Estimates for ideal, clean interfaces

1. Fm-3m Co(110) on R-3m CdCl2(0001): surrogate r²SCAN+rVV10 (remark: this method failed a lab check: work of separation) work of separation 0.46 J/m²
2. film of NbSi2(0001) [P6_222] on ZrRu(100) [Pm-3m]: surrogate r²SCAN+rVV10 work of separation 4.87 J/m²
3. film of CaGe2O5(010) [P-1] on KErS2(0001) [R-3m]: surrogate r²SCAN+rVV10 work of separation 0.4 J/m²
4. film of CuGaSe2(110) [I-42d] on Ba2TiO4(10-1) [P2_1/c]: surrogate r²SCAN+rVV10 work of separation 1.11 J/m²
5. film of NbSb2(10-1) [C2/m] on AlInP2(100) [P-4m2] [zincblende (110)]: surrogate r²SCAN+rVV10 (remark: this method failed a lab check: work of separation) work of separation 0.9 J/m²
6. film of V3B2(110) [P4/mbm] on SrN6(011) [Fddd]: surrogate r²SCAN+rVV10 (remark: this method failed a lab check: work of separation) work of separation 3.89 J/m²
7. film of Ta(100) [Im-3m] on NbN(10-10) [P-6m2]: surrogate r²SCAN+rVV10 work of separation 4.01 J/m²
8. P4/nmm PbClF(001) on Pa-3 RuSe2(100): surrogate r²SCAN+rVV10 work of separation 0.89 J/m²
9. film of NiSi2(110) [Fm-3m] on ScAuSn(110) [F-43m]: surrogate r²SCAN+rVV10 (remark: this method failed a lab check: work of separation) work of separation 2.11 J/m²
10. film of Mg(10-10) [P6_3/mmc] on ZrPtGe(001) [Pnma]: surrogate r²SCAN+rVV10 work of separation 2.76 J/m²
11. K(110) on GeO2(101) (rutile structure): surrogate r²SCAN+rVV10 (remark: this method failed a lab check: a work of adhesion's change between two substrates) work of separation 1.26 J/m²
12. film of LaMg3(111) [Fm-3m] on PrCd(100) [Pm-3m]: surrogate r²SCAN+rVV10 work of separation 1.72 J/m²
13. film of BaO2(001) [I4/mmm] on InGaSb2(001) [P-4m2] [zincblende (100)]: surrogate r²SCAN+rVV10 work of separation 0.55 J/m²
14. film of SiO2(100) [P4_12_12] on RbLuO2(10-14) [R-3m]: surrogate r²SCAN+rVV10 work of separation 1.96 J/m²
15. film of NbTe4(110) [P4/mcc] on LaN(100) [Fm-3m]: surrogate r²SCAN+rVV10 (remark: this method failed a lab check: work of separation) work of separation 0.78 J/m²
16. film of K2SO4(100) [Pnma] on CaI2(0001) [P-3m1]: surrogate r²SCAN+rVV10 work of separation 0.15 J/m²